Estimates, from a fitted model

Each compound, then its ML-estimated Debye temperature [K]
Ag1 Cd2 In1 Se4 180
Sn$_{0.84}$In$_{0.16}$Te 190
Bi3 Cl3 Na6 O13 Re2 230
Bi2 Ce1 Mn2 180
Ca1 P2 400
La1 Pd2 220
Cr2 Sb2 Sr1 210
Ga1 V2 470
Al2 Co1 (Fd$\bar{3}$m, #227) 560
Si12 Sr4 Ti1 (Im$\bar{3}$, #204) 420
Ge1 Pd1 Y1 (Pnma, #62) 300
Ni1 S4 Sb2 220
Ba1 C2 Ni1 290
As1 Pd1 V1 280
Al2 P2 Yb1 380
B6 Dy5 Mn2 (R$\bar{3}$m, #166) 410
Cs1 Ni13 360
Fe6 Pd6 Y1 320
Cu6 Hg1 S4 220
BaSn$_{0.35}$Ge$_{0.65}$Se$_2$ 190
Bi2 Ga1 Ge1 150
As2 Na1 Ru2 270
AlOs2 400
Lu1 P1 Pt1 250